crystal & space group & method & shear modulus [GPa] \\
\hline
Sn$_{2}$MoO$_{5}$ & P2$_{1}$/c, No. 14 & ML-r2SCAN+rVV10 & 15.1 \\
HoCu₂O₄ & C2/c, No. 15 & ML-r2SCAN & 75 \\
KNaLaTaO5 & P4/nmm & ML-r2SCAN & 38.8 \\
Zr$_{12}$GaSn$_{3}$ & Pmmm, No. 47 & ML-r2SCAN & 47.8 \\
Ni2As8Ir3PdPt6 & P-3m1 & ML-r2SCAN & 49 \\
Ba$_{2}$Al$_{9}$Ni$_{10}$AgGe$_{8}$ & Pn-3m, No. 224 & ML-r2SCAN & 58 \\
Hf$_{4}$Nb$_{8}$P$_{9}$C$_{3}$ & P4/mmm, No. 123 & ML-r2SCAN & 105 \\
Cu$_{3}$Pt$_{3}$W$_{2}$ & P-3m1, No. 164 & ML-r2SCAN & 86 \\
Cu$_{2}$Ru$_{3}$O$_{8}$ & C2/m, No. 12 & ML-r2SCAN & 53 \\
MoTcO$_{4}$ & P-1, No. 2 & ML-r2SCAN & 110 \\
Nb12CdPbGe4C6 & P-6 & ML-r2SCAN & 87 \\
CsY(SeO3)Cl2 & P-1 & ML-r2SCAN & 10.1 \\
Al2BiN3O12 & P-1 & ML-r2SCAN+U & 26.1 \\
Y$_{11}$Zn$_{10}$Bi$_{12}$Rh$_{4}$ & I4$_{1}$/a, No. 88 & ML-r2SCAN & 36.0 \\
Sr$_{4}$AlY$_{3}$ & Pmm2, No. 25 & ML-r2SCAN & 13.4 \\
Sc$_{2}$Si$_{2}$O$_{7}$ & P2$_{1}$/m, No. 11 & ML-r2SCAN & 75 \\
Ti2PtCu & Amm2 & ML-r2SCAN & 57 \\
Ba$_{3}$BeGe$_{2}$O$_{8}$ & P-3m1, No. 164 & ML-r2SCAN & 44.2 \\
ThFe$_{3}$Co$_{2}$ & P6/mmm, No. 191 & ML-r2SCAN & 52 \\
SrGa$_{2}$Al$_{4}$ & Cmmm, No. 65 & ML-r2SCAN & 31.3 \\
AuAgAl & C2/m, No. 12 & ML-r2SCAN & 32.9 \\
La7ZnP2 & P4/mbm & ML-r2SCAN & 22.5 \\
Sr$_{2}$Nb$_{2}$Al$_{11}$Pd$_{2}$Au & I-43m, No. 217 & ML-r2SCAN & 66 \\
Sr$_{3}$In$_{4}$Ga$_{4}$ & Immm, No. 71 & ML-r2SCAN & 26.9 \\
BaNi$_{5}$Ga$_{3}$ & P6$_{3}$/mmc, No. 194 & ML-r2SCAN & 41.2 \\
GdZnGa$_{3}$ & Pm-3m, No. 221 & ML-r2SCAN & 35.1 \\
MgS$_{2}$O$_{7}$ & P1, No. 1 & ML-r2SCAN & 22.8 \\
Co$_{5}$FeRh$_{6}$O$_{13}$ & P-6m2, No. 187 & ML-r2SCAN+U & 67 \\
Mg$_{2}$Ba$_{3}$Ti$_{5}$O$_{15}$ & R-3, No. 148 & ML-r2SCAN+U & 70 \\
Ca$_{2}$Zn$_{3}$In & P6$_{3}$/mmc, No. 194 & ML-r2SCAN & 35.1 \\
LaScN₂ & R-3m, No. 166 & ML-r2SCAN & 92 \\
SrGa$_{2}$Se$_{2}$S$_{2}$ & Cccm, No. 66 & ML-r2SCAN & 22.4 \\